Rough figures, taken from calculations and perturbed at random.

Modelling He migration by the interstitial mechanism in ZnTe (F-43m, zinc-blende, charge 0) with approximate HSE06, one finds that the migration barrier (in all three dimensions) is 0.26 eV.
Question: For Sn diffusing interstitially in β-Ga2O3 (q = +4) (remark: r2SCAN's barrier changed by +0.36 eV from the smaller supercell to the larger, so it may not be converged in the cell's size; In r2SCAN a form with the displaced host atom further from the guest, or the host further rearranged, lies up to 0.5 eV below the lowest compact form), what is the migration barrier (along [0 0 1]) in approximate r2SCAN? Answer: 1.40 eV.
Evaluating the migration barrier (along [0 1 0]) for In diffusing interstitially in θ-Al2O3 (q = +1) with approximate r2SCAN gives 1.1 eV.
Evaluating the migration barrier (in all three dimensions) for P diffusing interstitially in bixbyite Sc2O3 (q = +5) (remark: r2SCAN's barrier changed by -0.66 eV from the smaller supercell to the larger, so it may not be converged in the cell's size) with approximate r2SCAN gives about 2.51 eV.
Next is Br diffusing interstitially in bixbyite In2O3 (q = +1), where approximate HSE06 puts the migration barrier (in all three dimensions) at about 0.83 eV.
At the approximate r2SCAN level, the migration barrier (along [0 1 0]) for migration of the C_{O}–V_{O} pair in zircon-type HfSiO4 (q = -2) (remark: At the highest saddle the closed shell isn't the lowest electronic state) is about 4.3 eV.
For As diffusing interstitially in corundum Al2O3 (q = +5) (remark: r2SCAN's barrier changed by +0.56 eV from the smaller supercell to the larger, so it may not be converged in the cell's size), we find the approximate HSE06 migration barrier (in all three dimensions) to be about 3.3 eV.
The migration barrier (within the (0 0 1) plane) obtained with approximate r2SCAN for In diffusing interstitially in rhombohedral AlLaO3 (q = +1) (remark: r2SCAN's barrier changed by -0.31 eV from the smaller supercell to the larger, so it may not be converged in the cell's size) is 1.1 eV.
Checked the approximate HSE06 migration barrier (in all three dimensions) for Zr migration by the vacancy mechanism in Al2O3 (R-3c, corundum, on Al's site, paired with a vacancy of Al, charge -2) and got 2.80 eV.
If approximate HSE06 is used for In diffusing interstitially in tetragonal TiSrO3 (q = +3), the resulting migration barrier (in all three dimensions) is about 1.1 eV.
In the approximate HSE06 description of Ga diffusing interstitially in rutile TiO2 (q = +3), the migration barrier (along [0 0 1]) is about 0.56 eV.
Within the approximate r2SCAN approximation, the migration barrier (at least along [0 0 1]) for migration of the C_{N}–V_{N} pair in β-Si3N4 (q = 0) (remark: In r2SCAN a form with the empty site further from the guest, or the host further rearranged, lies up to 0.4 eV below the lowest compact form; The program warned of excitonic_instability at the lowest form or on the highest hop, so an electronic state may not be the lowest; At the highest saddle the closed shell isn't the lowest electronic state) takes the value about 4.80 eV.
For the migration barrier (in all three dimensions) for Ru migration by the interstitial mechanism in BN (F-43m, zinc-blende, charge +1, unpaired electrons: 1), the approximate r2SCAN value is about 2.31 eV.
